amorphous As10Ge24Sb9Se53Te4 by ML-r2SCAN+D3 (remark: a learned potential made the glass) → energy of formation (E_form) -0.12 eV atom⁻¹
Ti4SnO10 (space group P42/mnm) by ML-r2SCAN+rVV10 → average electron effective mass 1.45 m₀